Predictions of a model fitted to DFT (not simulated directly)

| Formula | Space group | System | Method | Result |
|---|---|---|---|---|
| Zr3Be3Fe2Co | No. 6 | - | ML-r²SCAN | stiffness matrix element C66 67 GPa |
| KAu(IO3)4 | No. 165 | at 300 K | ML-r²SCAN | wave-like tunneling share of κL in percent 25 |